Machine-learning estimates, not calculations

C-ended Ti3AlC (111)–Sr (111) interface by ML-estimated r2SCAN+rVV10 (remark: this method has passed no lab check, and failed one on pairs that react) -> W_sep 2.16 J m⁻²
cubic TmIn3 (100) grown on tetragonal Ti2N (110) by ML-estimated r2SCAN+rVV10 -> W_sep 3.16 J m⁻²